Machine-learning estimates for known or invented materials (not first-principles results).

MoF3 (space group R-3c) was studied in ML-r2SCAN+U and HSE06, where its static dielectric constant equals 4.70. Within ML-r2SCAN+rVV10, Zn2CdBeP4 (space group Pc) (remark: without LO-TO splitting) is found to have an ω_max(Γ) of 527 1/cm. Within ML-DFT-r2SCAN, a-SiO2/(Ba,Ti)O_x/a-HfO2 (Ba:Ti = 50:50 in the interlayer) (remark: a learned potential made the glass; this method failed a lab check; the HfO2 is largely crystalline) is found to have a ΔV_T of -0.776 V. amorphous Ge27S36Sb7Si19Te11 was studied in ML-r2SCAN+D3 (remark: a learned potential made the glass), where its energy of formation equals -0.22 eV atom⁻¹.